Estimates from a network trained on simulations (not simulated directly).

When I41/a SrMoO4(101) on C2/c BiVO4(11-1) is calculated with ML-r²SCAN+rVV10 with HSE06 band edges, the valence offset (film less substrate) is -1.2 eV.